1. perovskite GdGaO3, (121)-oriented surface: ML-DFT (r2SCAN) ionization potential (IP) 6.52 eV
2. BaIn4Se4S8 [P21/c], (010)-oriented surface: ML-r²SCAN+rVV10 ionization potential (IP) 5.56 eV
3. InBAs2 [I-42d], (102)-oriented surface: ML-r²SCAN+rVV10 ionization potential (IP) 5.12 eV
4. ZnHf(AsO4)2 [R3], (02-21) surface: ML-r²SCAN+rVV10 ionization potential (IP) 7.62 eV
5. CdInPSe [R3m], (0001) surface: ML-DFT (r2SCAN) ionization potential (IP) 5.50 eV
6. Cs4WS5 [R-3m], (10-14)-oriented surface: ML-r²SCAN+rVV10 ionization potential (IP) 3.58 eV
7. CoS [P42/m], (121) surface: ML-DFT (r2SCAN) ionization potential (IP) 5.46 eV
8. Sm6MoO12 [R-3], (21-34)-oriented surface: ML-DFT (r2SCAN) (remark: 4f levels left out) ionization potential (IP) 5.06 eV
9. Sc3PON4 [I4/mcm], (101) surface: ML-DFT (r2SCAN) ionization potential (IP) 5.20 eV
10. LaBrH2 [R-3m], (0001)-oriented surface: ML-DFT (r2SCAN) ionization potential (IP) 6.38 eV
11. Cs2ZrBi2 [Ibam], (010)-oriented surface: ML-DFT (r2SCAN) ionization potential (IP) 2.37 eV
12. Mg2V2O7 [C2/m], (110)-oriented surface: ML-DFT (r2SCAN) ionization potential (IP) 7.87 eV
13. MnSiO3 [C2/c], (10-1)-oriented surface: ML-r²SCAN+U+rVV10 ionization potential (IP) 6.08 eV
14. MgBe2Se3 [Fdd2], (100)-oriented surface: ML-DFT (r2SCAN) ionization potential (IP) 6.37 eV
15. Zn3WN4 [P-1], (011)-oriented surface: ML-DFT (PBEsol) ionization potential (IP) 5.40 eV
16. Pr6Si4S17 [P-1], (112) surface: ML-DFT (r2SCAN) (remark: 4f levels left out) ionization potential (IP) 5.98 eV